Estimated by a model fitted to DFT

CuInO2 (01-12) (R-3m) covered by Fe2B (101) (I4/mcm) by ML-estimated r²SCAN+rVV10 (remark: this method failed a lab check: work of separation) -> ideal work of separation (W_sep) 1.55 J/m2
HfO2 (001) (tetragonal zirconia type) with a Sn (100) overlayer by ML-estimated r²SCAN+rVV10 (remark: this method failed a lab check: a work of adhesion's change between two substrates) -> separation work 0.46 J/m2
FePt (101) (P4/mmm) covered by ThTe (111) (Pm-3m) by ML-estimated r²SCAN+rVV10 -> ideal work of separation (W_sep) 3.08 J/m2
wolframite-type MgWO4 (010) with an Y (0001) overlayer by ML-estimated r²SCAN+rVV10 (remark: this method failed a lab check: a work of adhesion's change between two substrates) -> separation work 2.32 J/m2
Rb2O (111) (Fm-3m) covered by VFeSb (100) (F-43m) by ML-estimated r²SCAN+rVV10 -> ideal work of separation (W_sep) 1.13 J/m2
Ca4As2O (001) (I4/mmm) covered by TiH2 (112) (I4/mmm) by ML-estimated r²SCAN+rVV10 (remark: this method failed a lab check: work of separation) -> ideal work of separation (W_sep) 1.54 J/m2
Ca3Ti2O7 (110) (Cmc21) covered by Ni5Ge3 (110) (C2) by ML-estimated r²SCAN+rVV10 (remark: this method failed a lab check: work of separation) -> ideal work of separation (W_sep) 1.19 J/m2
P63/mcm Hf5Al3N(10-10) on Fm-3m BaO(100) by ML-estimated r²SCAN+rVV10 (remark: this method failed a lab check: work of separation) -> ideal work of separation (W_sep) 1.27 J/m2